| formula | functional | result |
|---|---|---|
| hexagonal Sc2O2S(0001) on top of cubic SrTiO3(110) | ML-r2SCAN+rVV10 with HSE06 band edges | valence band step from SrTiO3 to Sc2O2S 1.47 eV |
| P63/mmc BaNiO3(10-10) on Fm-3m K2SiF6(111) | ML-r2SCAN+rVV10 with HSE06 band edges | valence band step from K2SiF6 to BaNiO3 4.18 eV |
| trigonal La2O3(0001) on top of tetragonal LaSF(001), fit 2 | ML-r2SCAN+rVV10 with HSE06 band edges | valence band step from LaSF to La2O3 -0.47 eV |
| R-3c AlF3(0001) on Pmc21 AlInN2(100) [wurtzite (11-20)] | ML-r2SCAN+rVV10 with HSE06 band edges | valence band step from AlInN2 to AlF3 -5.04 eV |